Estimated by a model fitted to DFT

Calculations on ThSe$_{2}$(101) with a WC(10-11) overlayer with estimated r2SCAN+rVV10 (remark: this method failed a lab check: work of separation) yield a work of separation of 2.18 J m-2.